Surrogate-model predictions

With ML-estimated hybrid DFT (HSE06), we obtain for Si replacing Hf complexed with Na at an interstitial site (Si_Hf–Naᵢ) in monoclinic HfO₂ an Eb (Fermi energy at the conduction band edge, energy released on pairing) of 1 eV. With ML-estimated hybrid DFT (HSE06), we obtain for Ge on Ga's site next to interstitial O in InGaZnO4 (P2/m) (an ordered alloy) an Eb ((Ge_Ga-Oᵢ)¹⁺ formed from Ge_Ga¹⁺ + Oᵢ⁰, energy released on pairing) of -0.09 eV. With estimated hybrid DFT (HSE06), we obtain for C on Al's site next to Sn on Al's site in wurtzite AlN (P63mc) an Eb (Fermi energy at the valence band edge, energy released on pairing) of -0.39 eV. Calculations on Cl replacing N complexed with Ti replacing B (Cl_N–Ti_B) in h-BN with ML-estimated hybrid DFT (HSE06) yield an Eb ((Cl_N-Ti_B)¹⁻ formed from Cl_N⁰ + Ti_B¹⁻, energy released on pairing) of 1.81 eV. With ML-estimated hybrid DFT (HSE06), we obtain for Ge replacing Al complexed with Co at an interstitial site (Ge_Al–Coᵢ) in α-Al₂O₃ (R3̄c, No. 167) an Eb ((Ge_Al-Coᵢ)⁰ formed from Ge_Al¹⁻ + Coᵢ¹⁺, energy released on pairing) of 1.26 eV. With ML-estimated hybrid DFT (HSE06), we obtain for Mg replacing Ga complexed with K at an interstitial site (Mg_Ga–Kᵢ) in monoclinic Ga₂O₃ an Eb (Fermi energy at the conduction band edge, energy released on pairing) of 0.67 eV. Calculations on Te replacing O complexed with W replacing Hf (Te_O–W_Hf) in monoclinic ordered Hf₀.₅Zr₀.₅O₂ (Pc, No. 7) (ordered alloy) with surrogate hybrid DFT (HSE06) yield an Eb (Fermi energy at the conduction band edge, energy released on pairing) of 0.96 eV. Calculations on Al replacing Zr complexed with a Zr vacancy (Al_Zr–V_Zr) in m-ZrO₂ with ML-predicted hybrid DFT (HSE06) yield an Eb (Fermi energy at the conduction band edge, energy released on pairing) of 0.08 eV. Calculations on Ge replacing Si complexed with K at an interstitial site (Ge_Si–Kᵢ) in 4H-SiC with ML-estimated hybrid DFT (HSE06) yield an Eb (Fermi energy at the conduction band edge, energy released on pairing) of 0.07 eV. Calculations on S replacing N complexed with a Ga vacancy (S_N–V_Ga) in GaN with ML-predicted hybrid DFT (HSE06) yield an Eb (Fermi energy at the valence band edge, energy released on pairing) of 1.11 eV. With ML-predicted hybrid DFT (HSE06), we obtain for interstitial Co next to interstitial Mn in diamond cubic Si (Fd-3m) an Eb (neutral pair from neutral constituents, energy released on pairing) of 0.75 eV. With ML-estimated hybrid DFT (HSE06), we obtain for Sn replacing Si complexed with K at an interstitial site (Sn_Si–Kᵢ) in α-quartz SiO₂ an Eb (neutral pair from neutral constituents, energy released on pairing) of 2.67 eV. With estimated hybrid DFT (HSE06), we obtain for Cd replacing Mg complexed with Zr replacing Mg (Cd_Mg–Zr_Mg) in MgO an Eb ((Cd_Mg-Zr_Mg)²⁺ formed from Cd_Mg⁰ + Zr_Mg²⁺, energy released on pairing) of 0.13 eV. With surrogate hybrid DFT (HSE06), we obtain for Co at an interstitial site complexed with vanadium at an interstitial site in 2H-WS₂ (P6₃/mmc, No. 194) an Eb ((Coᵢ-vanadiumᵢ)¹⁺ formed from Coᵢ¹⁺ + vanadiumᵢ⁰, energy released on pairing) of 0.4 eV. With ML-estimated hybrid DFT (HSE06), we obtain for Cr at an interstitial site complexed with the O self-interstitial (Crᵢ–Oᵢ) in hexagonal La₂O₃ an Eb (neutral pair from neutral constituents, energy released on pairing) of 3.12 eV. Calculations on Be replacing Ga complexed with Ni at an interstitial site (Be_Ga–Niᵢ) in GaAs with estimated hybrid DFT (HSE06) yield an Eb (Fermi energy at mid-gap, energy released on pairing) of 0.21 eV. With ML-estimated hybrid DFT (HSE06), we obtain for Al replacing Y complexed with Fe replacing Y (Al_Y–Fe_Y) in cubic Y₂O₃ (Ia3̄, No. 206) an Eb ((Al_Y-Fe_Y)²⁻ formed from Al_Y¹⁻ + Fe_Y¹⁻, energy released on pairing) of 0.27 eV. Calculations on Ti replacing Ga complexed with Zn replacing Ga (Ti_Ga–Zn_Ga) in CuAu-I ordered In₀.₅Ga₀.₅As (ordered alloy) with ML-hybrid DFT (HSE06) yield an Eb ((Ti_Ga-Zn_Ga)⁰ formed from Ti_Ga¹⁺ + Zn_Ga¹⁻, energy released on pairing) of 0.28 eV. Calculations on Mg replacing B complexed with Sb replacing B (Mg_B–Sb_B) in cubic BAs with surrogate hybrid DFT (HSE06) yield an Eb ((Mg_B-Sb_B)¹⁻ formed from Mg_B¹⁻ + Sb_B⁰, energy released on pairing) of 0.1 eV. Calculations on As replacing O complexed with K at an interstitial site (As_O–Kᵢ) in ZnO with surrogate hybrid DFT (HSE06) yield an Eb ((As_O-Kᵢ)⁰ formed from As_O¹⁻ + Kᵢ¹⁺, energy released on pairing) of 0.76 eV. With ML-predicted hybrid DFT (HSE06), we obtain for Sc replacing Ge complexed with Y replacing Ge (Sc_Ge–Y_Ge) in α-quartz GeO₂ (P3₁21, No. 152) an Eb (neutral pair from neutral constituents, energy released on pairing) of 1.16 eV.